Approximate values from a learned model for known or invented materials (not simulated directly)

We ran ML-r²SCAN with HSE06 band edges on Si(110) covered by IrO₂ (remark: this method failed a lab check) and found that its n-type Schottky barrier height is 0.46 eV.
When N-terminated diamond(001) covered by ZrGa₂ is calculated with ML-r²SCAN with HSE06 band edges (remark: this method failed a lab check), the n-type Schottky barrier height is 3.33 eV.
We ran ML-r²SCAN with HSE06 band edges on diamond(111) covered by YB₂ (remark: this method failed a lab check) and found that its n-type Schottky barrier height is 4.23 eV.
We ran ML-r²SCAN with HSE06 band edges on GaN(000-1) covered by NbRh (remark: this method failed a lab check) and found that its n-type Schottky barrier height is 0.60 eV.
We ran ML-r²SCAN with HSE06 band edges on InAs(001) covered by HfGe₂ (remark: this method failed a lab check) and found that its n-type Schottky barrier height is -0.40 eV.
We ran ML-r²SCAN with HSE06 band edges on SiGe(001) covered by Mo₅Si₃ (remark: this method failed a lab check) and found that its n-type Schottky barrier height is 0.72 eV.
We ran ML-r²SCAN with HSE06 band edges on Ge(111) covered by VB (remark: this method failed a lab check) and found that its n-type Schottky barrier height is 0.63 eV.
We ran ML-r²SCAN with HSE06 band edges on LuSi on ZnO(0001) (remark: this method failed a lab check) and found that its n-type Schottky barrier height is -0.54 eV.
When Tl on c-BN(001) is calculated with ML-r²SCAN with HSE06 band edges (remark: this method failed a lab check), the n-type Schottky barrier height is 2.99 eV.
We ran ML-r²SCAN with HSE06 band edges on AlGaAs₂(001) covered by Ta₂Ni (remark: this method failed a lab check) and found that its n-type Schottky barrier height is 0.96 eV.
We ran ML-r²SCAN with HSE06 band edges on ZnO(000-1) covered by PtBi₂ (remark: this method failed a lab check) and found that its n-type Schottky barrier height is 0.78 eV.
When Si(001) covered by CuZn, with segregated Sc is calculated with ML-r²SCAN with HSE06 band edges (remark: this method failed a lab check), the n-type Schottky barrier height is 0.38 eV.